Estimated by a model fitted to DFT

monoclinic HfO2 [P21/c], complex of an arsenic atom occupying a hafnium site and a titanium atom occupying a hafnium site
functional: ML-predicted HSE06
energy released by the reaction As_Hf(+1) + Ti_Hf(0) → As_Hf–Ti_Hf(+1): 0.26 eV